Estimated by a model fitted to DFT

When Fdd2 Ag2O3(010) on R-3c Ga2O3(01-12) is calculated with ML-r2SCAN+rVV10, the interface separation energy is 1.8 J/m^2.